These calculated values have been blurred a little, so none is exact

## ZrSiO4 (space group I41/amd), Mo migration by the interstitial mechanism, zircon-type, charge +2, unpaired electrons: 2
approximate r²SCAN results
E_m along [0 0 1]: 1.01 eV